Machine-learning estimates, not calculations

tetragonal Ir3Si(001)/orthorhombic Pd7Se4(010) / estimated r²SCAN+rVV10 / work of separation: 3.03 J/m²
cubic MgAg(110)/orthorhombic ZrSi(010) / estimated r²SCAN+rVV10 / work of separation: 2.1 J/m²
hexagonal LaCu2(10-11)/cubic ScPt(111) / estimated r²SCAN+rVV10 / work of separation: 2.64 J/m²
cubic LaNi2(111)/face-centered cubic Rh(111) / estimated r²SCAN+rVV10 / work of separation: 3.58 J/m²
Fm-3m ThGe(100) on P-6m2 WN(10-10) / estimated r²SCAN+rVV10 / work of separation: 1.76 J/m²
hexagonal VB2(10-12)/cubic RbH(110) / estimated r²SCAN+rVV10 (remark: this method failed a lab check: work of separation) / work of separation: 1.54 J/m²
trigonal CaCd2Sb2(0001)/hexagonal Na3Sb(0001) / estimated r²SCAN+rVV10 / work of separation: 0.76 J/m²
P6/mmm YSi2(10-11) on R-3m RbLuS2(0001) / estimated r²SCAN+rVV10 (remark: this method failed a lab check: work of separation) / work of separation: 0.27 J/m²